Surrogate-model predictions

Within ML-estimated r2SCAN+rVV10, a film of ScAlN₂(010) [wurtzite (10-10)] on AlF₃(10-14) is found to have a work of separation (WoS) of 2.28 J m-2. a film of Ir₂P(100) on RuAl(110) was studied in ML-estimated r2SCAN+rVV10, where its work of separation (WoS) equals 5.04 J m-2. a film of Sr₂PdO₃(001) on BaSnO₃(110) was studied in ML-estimated r2SCAN+rVV10, where its work of separation (WoS) equals 0.92 J m-2. Within ML-estimated r2SCAN+rVV10, I4/mcm Ba3SiO5(001) on Fm-3m SrO(100) is found to have a work of separation (WoS) of 0.66 J m-2. Within ML-estimated r2SCAN+rVV10, a film of SrTe(100) on BaNiO₃(11-20) is found to have a work of separation (WoS) of 0.88 J m-2. Within ML-estimated r2SCAN+rVV10, P63/mmc Ti3SiC2(0001) on Pnma BaCO3(100) (remark: this method failed a lab check: work of separation) is found to have a work of separation (WoS) of 1.58 J m-2. Within ML-estimated r2SCAN+rVV10, a film of ScGe(001) on CoSb₃(110) (remark: this method failed a lab check: work of separation) is found to have a work of separation (WoS) of 1.75 J m-2. Within ML-estimated r2SCAN+rVV10, I4/mmm Pt2Si(100) on Fddd Sc2Te3(001) (remark: this method failed a lab check: work of separation) is found to have a work of separation (WoS) of 1.44 J m-2. Within ML-estimated r2SCAN+rVV10, a film of ThP(100) on SnF₄(001) (remark: this method failed a lab check: work of separation) is found to have a work of separation (WoS) of 1.66 J m-2. Nb(110) on TaN(001) (rock salt structure) was studied in ML-estimated r2SCAN+rVV10 (remark: this method has passed no lab check, and failed one on pairs that react), where its interfacial cleavage energy equals 3.28 J m-2. Within ML-estimated r2SCAN+rVV10, a film of TbMg(110) on CoGe₂(110) is found to have a work of separation (WoS) of 2.88 J m-2. a film of Nb₅N₆(10-10) on TmAu(100) was studied in ML-estimated r2SCAN+rVV10, where its work of separation (WoS) equals 4.15 J m-2. Within ML-estimated r2SCAN+rVV10, a film of Ho(10-10) on FeP₂(001) (remark: this method failed a lab check: work of separation) is found to have a work of separation (WoS) of 3.76 J m-2. Within ML-estimated r2SCAN+rVV10, a film of Zr₅Al₃C(10-10) on Pd₃Sn(100) is found to have a work of separation (WoS) of 4.52 J m-2. Pnma NiSi(001) on P6/mmm YCu5(10-10) was studied in ML-estimated r2SCAN+rVV10, where its work of separation (WoS) equals 3.47 J m-2. Within ML-estimated r2SCAN+rVV10, a film of Hf(0001) on SrTiO₃(100) (remark: this method failed a lab check: work of separation) is found to have a work of separation (WoS) of 2.97 J m-2. Within ML-estimated r2SCAN+rVV10, a film of NdMg₂(110) on LaPd₃(110) is found to have a work of separation (WoS) of 3.15 J m-2. Within ML-estimated r2SCAN+rVV10, a film of NdHg(100) on t-HfO₂(100) (remark: this method failed a lab check: work of separation) is found to have a work of separation (WoS) of 1.73 J m-2. Within ML-estimated r2SCAN+rVV10, a film of WTe₂(001) on HgPo(100) is found to have a work of separation (WoS) of 0.33 J m-2. Within ML-estimated r2SCAN+rVV10, Ti(0001)/4H-type SiC(11−20) (remark: this method failed its lab check) is found to have an interfacial cleavage energy of 4.44 J m-2. Within ML-estimated r2SCAN+rVV10, a film of LaRh₂(100) on Cu₂ZnSnS₄(100) (remark: this method failed a lab check: work of separation) is found to have a work of separation (WoS) of 2.85 J m-2. a film of Ir(110) on LaNi₂(110) was studied in ML-estimated r2SCAN+rVV10, where its work of separation (WoS) equals 4.54 J m-2. a film of Be(0001) on YbSi₂(10-11) was studied in ML-estimated r2SCAN+rVV10, where its work of separation (WoS) equals 1.93 J m-2. a film of monoclinic HfO₂(111) on TaON(111) was studied in ML-estimated r2SCAN+rVV10, where its work of separation (WoS) equals 2.81 J m-2.